Neural-network predictions for possibly hypothetical materials (not first-principles results)

Compound, Space group, System, Theory, Remark, Result
P-3m1 Ta2C(10-10)/P-3m1 La2O3(0001) interface, -, -, ML-r²SCAN+rVV10, this method failed a lab check, work of separation W_sep 2.33 J/m²
InCrNbO7, P-1, (01-1) surface, ML-r²SCAN+rVV10, -, surface energy per unit area 0.58 J/m²
Mn3TeS8, #12, -, ML-r²SCAN+rVV10, -, predicted band gap E_g 0.00 eV
1L-PbI2 contacted by NbC(100), -, -, ML-r²SCAN+rVV10, -, energy per unit area to separate the interface into unrelaxed slabs 0.35 J/m²
Pd9InZrHf, #42, -, ML-r²SCAN, -, bulk modulus B_0 178 GPa
Zn8Cd7CaSe8S8, #1, substitutional Hf on the Cd site (HfCd), "an ML model of the study of a defect (r²SCAN, against HSE06's band edges)", further charges may be stable, E_f(defect) at E_F = (E_V + E_C)/2 for the most favorable chemical potentials 0.94 eV
GeAsP, #1, -, ML-r²SCAN+rVV10, -, m_h 0.48 m₀
MoBiGa3In3O9, #99, (001) surface, ML-r²SCAN, -, surface energy per unit area 0.58 J/m²